| formula | theory | electron barrier [eV] |
|---|---|---|
| NiAl(110)/Ca-terminated CaSnO₃(010) stack | ML-r2SCAN+rVV10 with HSE06 band edges | 0.24 |
| Ag(111) on TeO2(101) (paratellurite structure) | ML-r2SCAN+rVV10 with HSE06 band edges | 1.37 |
| Cu(111)/Zr-terminated SrZrO₃(010) stack | ML-r2SCAN+rVV10 with HSE06 band edges | 2.06 |
| Au(001)/LiGaO₂(010) stack | ML-r2SCAN+rVV10 with HSE06 band edges | 2.20 |
| Sn(100) on ZrO2(001) (baddeleyite structure) | ML-r2SCAN+rVV10 with HSE06 band edges | 1.15 |
| Na(110)/ZrSiO₄(100) stack | ML-r2SCAN+rVV10 with HSE06 band edges | 1.06 |
| Fe(110) on KCl(001) (rock salt structure) | ML-r2SCAN+rVV10 with HSE06 band edges | 2.33 |
| Ir(001)/CaWO₄(001) stack | ML-r2SCAN+rVV10 with HSE06 band edges | 1.85 |
| Pd(001)/LiF(001) stack | ML-r2SCAN+rVV10 with HSE06 band edges | 6.48 |
| Hf(0001)/YAlO₃(010) stack | ML-r2SCAN+rVV10 with HSE06 band edges | 3.15 |
| Ta(110) on BN(110) (zinc blende structure) | ML-r2SCAN+rVV10 with HSE06 band edges | 3.26 |
| Re(0001)/Al-terminated LiAlO₂(101) stack | ML-r2SCAN+rVV10 with HSE06 band edges | 3.18 |
| Mo(110) on Si3N4(10−10) (α-silicon nitride structure) | ML-r2SCAN+rVV10 with HSE06 band edges | 3.63 |
| Mg(0001)/Ta₂O₅(110) stack | ML-r2SCAN+rVV10 with HSE06 band edges | 0.72 |
| W(110)/Al-terminated LiAlO₂(101) stack | ML-r2SCAN+rVV10 with HSE06 band edges | 2.88 |
| Ru(0001) on La2SiO5(−101) (X1 oxyorthosilicate structure) | ML-r2SCAN+rVV10 with HSE06 band edges | 2.82 |
| CuPd(110) on Mg-ended KMgF3(001) (cubic perovskite structure) | ML-r2SCAN+rVV10 with HSE06 band edges | 4.93 |
| Ir(111) on CaMoO4(112) (scheelite structure) | ML-r2SCAN+rVV10 with HSE06 band edges | 1.18 |
| AgMg(110)/AlF₃(101̄0) stack | ML-r2SCAN+rVV10 with HSE06 band edges | 2.34 |
| Mg(0001) on Sr-ended SrHfO3(101) (orthorhombic perovskite structure) | ML-r2SCAN+rVV10 with HSE06 band edges | 1.73 |
| Pd(111)/LaOCl(001) stack | ML-r2SCAN+rVV10 with HSE06 band edges | 2.24 |
| Fe(110)/zinc blende-structured BN(110) stack | ML-r2SCAN+rVV10 with HSE06 band edges | 3.08 |
| Au(111) on Si-ended La2SiO5(010) (X1 oxyorthosilicate structure) | ML-r2SCAN+rVV10 with HSE06 band edges | 3.15 |
| Ag(111)/rutile-structured GeO₂(101) stack | ML-r2SCAN+rVV10 with HSE06 band edges | 0.47 |
| Mo(110)/MgTiO₃(101̄4) stack | ML-r2SCAN+rVV10 with HSE06 band edges | 0.91 |
| Ag(111)/MgWO₄(1̄11) stack | ML-r2SCAN+rVV10 with HSE06 band edges | 0.63 |
| Al(111) on SnO2(101) (rutile structure) | ML-r2SCAN+rVV10 with HSE06 band edges | -0.38 |
| Rh(001)/MgTiO₃(0001) stack | ML-r2SCAN+rVV10 with HSE06 band edges | 1.98 |
| RuAl(110)/Sc₂O₃(110) stack | ML-r2SCAN+rVV10 with HSE06 band edges | 2.23 |
| Cu(111)/BeO(112̄0) stack | ML-r2SCAN+rVV10 with HSE06 band edges | 5.15 |
| CuAu(101)/quartz-structured GeO₂(0001) stack | ML-r2SCAN+rVV10 with HSE06 band edges | 0.51 |
| Cd(0001)/Li₂CO₃(001) stack | ML-r2SCAN+rVV10 with HSE06 band edges | 3.38 |